body-centered cubic tantalum metal, Pd in dilute solid solution by ML-r2SCAN => solution energy relative to the elemental solute -0.74 eV
Cs8KNaS10 in Cm by ML-r2SCAN+rVV10 => mh 6.2 m₀